Surrogate-model predictions

Formula & Theory & Work of separation [J/m²] \\
\hline
Ta(110) (Im-3m)/TmIn$_3$(111) (Pm-3m) & surrogate r²SCAN+rVV10 & 3.1 \\
P4/nmm TaMoN(001) on Pm-3m HoRh(111) & surrogate r²SCAN+rVV10 & 2.25 \\